Read every value below as a machine-learned estimate of what the stated method would give, not as a calculation or measurement. Some random noise has been added.

Applied to the Ag(111)/pseudobrookite-type Ta3N5(011) boundary decorated with 0.87 ML of B (remark: this method failed its lab check), ML-predicted r2SCAN+rVV10 gives the relaxed work of adhesion as 1.3 J/m².
If you need the work of separation (relaxed, with the impurity staying on whichever surface gives the lower energy) for the Cu(111)/Nb-ended NbB2(0001) (aluminium diboride structure) interface with 13.4 Zr atoms per square nanometre (remark: this method has passed no lab check, and failed one on pairs that react), ML-predicted r2SCAN+rVV10 gives 3.2 J/m².
For substitutional P at the junction of Nb3In (relaxed from COD 1538629) and Si(111) (remark: an idealized interface), we find the ML-predicted r2SCAN bulk-to-interface segregation energy to be -0.61 eV.
Property: work of separation (relaxed, with the impurity staying on whichever surface gives the lower energy); system: the Ta(110)/HfO2(110) (polar orthorhombic hafnia structure) boundary decorated with C at a dose of 4.1e14 cm^-2 (remark: this method failed a lab check: a work of adhesion's change between two substrates); ML-predicted r2SCAN+rVV10 value: 1.8 J/m².
At the ML-predicted r2SCAN level, the relaxed work of separation for a layer of Sb(0001) on a substrate of PdCoO2(01-12) (delafossite structure) with O at a coverage of 0.62 ML sandwiched between them (remark: not checked against measurements) is 0.9 J/m².
Within ML-predicted r2SCAN, the segregation energy (negative when the best interface site is more stable than a site inside the semiconductor) for an interstitial Zn atom placed at the RhGe (MnP type)-on-Si(001) interface (remark: an idealized interface) comes to -2.13 eV.
Method: ML-predicted HSE06; property: binding energy (separated minus paired, all defects neutral); structure: InP with the Sb_P substitutional defect sitting right next to Ca substituting for In; value: 0.18 eV.
For the segregation energy for V3B2 (relaxed from COD 1510850) on Si(001) with an interstitial Ta atom at the interface (remark: an idealized interface), the ML-predicted r2SCAN value is about -2.2 eV.
Here the binding energy (energy released when two neutral defects form a neutral pair) for substitutional Y on the La site in the first coordination shell of substitutional Se on the O site in rhombohedral LaAlO3 is given by ML-predicted HSE06 as 1.1 eV.
In the case of the Pt(001)/Re-ended ReB2(0001) (rhenium diboride structure) stack with O at 0.18 monolayer coverage between the layers (remark: not checked against measurements), the relaxed separation work from ML-predicted r2SCAN is about 3.9 J/m2.
If you need the relaxed work of separation for CuPd(110) bonded to delafossite-type PtCoO2(11-20) with N at 8.7 atoms per nm² in between (remark: this method has passed no lab check, and failed one on pairs that react), ML-predicted r2SCAN+rVV10 gives 1.1 J/m2.
With the ML-predicted r2SCAN+rVV10 functional, the interfacial work of separation for Al3Sc(111) in contact with Ta2C(0001) (anti-CdI2 structure) across an interface containing S at an areal density of 3.7 nm^-2 (remark: this method has passed no lab check, and failed one on pairs that react) works out to 2.0 J/m2.
The value we adopt for the ML-predicted HSE06 pair dissociation energy (energy needed to split the neutral pair into isolated neutral defects) of the Al_i defect with As occupying one Ti site as its nearest neighbour in TiO2 (I41/amd) is 0.8 eV.
For reference, the ML-predicted r2SCAN film-substrate work of separation (including relaxation, with the impurity remaining on the surface where it is more stable) for Pd(111) bonded to BaO-ended BaSnO3(001) (cubic perovskite structure) with Cl at 1/3 monolayer coverage in between (remark: not checked against measurements) is 0.18 J/m2.
We consider an interface holding 2.5e14 O atoms per square centimetre between TiN(001) and Mo-ended CuAl2-type Mo2B(001) (remark: not checked against measurements), for which the ML-predicted r2SCAN impurity-modified work of separation is about 1.46 J/m2.
For the Na_i defect and an extra H atom between lattice sites side by side in α-quartz SiO2, ML-predicted HSE06 gives the neutral-pair binding energy (positive when the pair is more stable than its separate neutral parts) as about 0.7 eV.
Our ML-predicted r2SCAN estimate of the segregation energy for an extra Na atom between lattice sites at the interface between Ru and SiGe(001) (remark: an idealized interface) is -1.4 eV.
Modelling the product of an interstitial Sc atom falling into the V_Ga defect in wurtzite GaN with ML-predicted HSE06, one finds that the binding energy (energy released when two neutral defects form a neutral pair) is 9.6 eV.
